The following values are all machine-learning estimates of the named functional's results, rather than calculations or measurements. Some random noise has been added.

The ML-estimated r2SCAN data give the segregation energy (negative when the best interface site is more stable than a site inside the semiconductor) for the Nb interstitial located at the Ge(110)/RhSi boundary (remark: an idealized interface) as -3.78 eV.
Based on ML-estimated HSE06, the neutral-interstitial binding energy for the defect in silicon made by adding a single Ni interstitial to a vacancy with one Al on neighbouring lattice sites is estimated at about 2.7 eV.
At the ML-estimated r2SCAN+rVV10 level, the work of separation (relaxed, with the impurity staying on whichever surface gives the lower energy) for Nb(110) on matlockite-type LaOCl(001) with B at an areal density of 10.4 nm^-2 where the two meet (remark: this method failed a lab check: a work of adhesion's change between two substrates) is 0.73 J/m².
The ML-estimated r2SCAN functional places the relaxed work of separation (impurity left on the energetically preferred surface) for an interface holding N at a dose of 4.4e14 cm^-2 between AgMg(110) and LaScO3(100) (orthorhombic perovskite structure) (remark: not checked against measurements) at 1.2 J/m².
For Ag(111) bonded to VN(001) (rock salt structure) with 0.92 ML of O in between (remark: this method has passed no lab check, and failed one on pairs that react), we find the ML-estimated r2SCAN+rVV10 relaxed separation work (lower of the values for leaving the impurity on the film or on the substrate) to be 1.4 J/m2.
The ML-estimated r2SCAN relaxed separation work for Ru(0001) on BaO-ended cubic perovskite-type BaSnO3(001) with C at an areal density of 12.8 nm^-2 where the two meet (remark: not checked against measurements) is 1.1 J/m2.
